Machine-learning estimates, not calculations

ML-predicted r2SCAN+rVV10 run on Co(0001) on SrMoO4(001) (scheelite structure) (remark: this method failed a lab check: a work of adhesion's change between two substrates) finished: work of separation (WoS) = 0.97 J/m²
ML-predicted r2SCAN+rVV10 run on Fm-3m MgSe(100) on P63mc GaN(10-10) finished: work of interfacial separation = 1.03 J/m²
ML-predicted r2SCAN+rVV10 run on CsCl-type YbIn(111)/D8m V5Si3(101) finished: work of interfacial separation = 2.89 J/m²
ML-predicted r2SCAN+rVV10 run on cubic PtSn2(110)/hexagonal Ru2B3(10-10) finished: work of interfacial separation = 2.27 J/m²
ML-predicted r2SCAN+rVV10 run on orthorhombic SrSn(010)/α-Al(110) finished: work of interfacial separation = 0.89 J/m²
ML-predicted r2SCAN+rVV10 run on P4/mmm MnPd(001) on Im-3m Ir3Ge7(100) finished: work of interfacial separation = 3.1 J/m²
ML-predicted r2SCAN+rVV10 run on face-centered cubic Ag(111)/cubic KMgF3(100) (remark: this method failed a lab check: work of separation) finished: work of interfacial separation = 0.45 J/m²
ML-predicted r2SCAN+rVV10 run on cubic CoGa(110)/cubic TbHg(110) finished: work of interfacial separation = 2.52 J/m²
ML-predicted r2SCAN+rVV10 run on tetragonal ZrS(001)/tetragonal TiAl(101) finished: work of interfacial separation = 1.72 J/m²
ML-predicted r2SCAN+rVV10 run on cubic HoTl(111)/hexagonal ZrB2(10-11) finished: work of interfacial separation = 2.57 J/m²
ML-predicted r2SCAN+rVV10 run on hcp Os(0001)/hexagonal Pd2Si(10-10) finished: work of interfacial separation = 4.08 J/m²
ML-predicted r2SCAN+rVV10 run on P63/mmc Zn(0001) on I-42d AgAlTe2(110) (remark: this method failed a lab check: work of separation) finished: work of interfacial separation = 0.55 J/m²